These calculated values have been blurred a little, so none is exact.

Approximate r2SCAN meta-GGA puts the grain boundary segregation energy for the lowest-energy site for silver containing dissolved silicon at 550 kelvin at about -0.75 eV.
Q: What is the approximate HSE06 hybrid DFT metastable (-/2-) double acceptor level above the valence band for a C(O)-N(O) pair in m-ZrO₂ (remark: a level of C_O–N_O may be missing)? A: 4.35 eV.
If you need the valence band offset (film relative to the substrate) for the CdCl₂ (0001) (R3̄m)/Nb₂O₅ (111) (C2/c) interface, approximate r2SCAN+rVV10 with HSE06 band edges gives -1.15 eV.
According to approximate HSE06 hybrid DFT, the metastable (4+/3+) transition level above the valence band for C on O's site next to Zr on In's site in bixbyite In2O3 (Ia-3) equals about 1.61 eV.
